# Approximate values from a learned model (not simulated directly)

When Be3GeSb2Se9O [Cc] is calculated with ML-r2SCAN shifted to the HSE06 gap, the direct absorption at 589 nm is 2.2 per μm.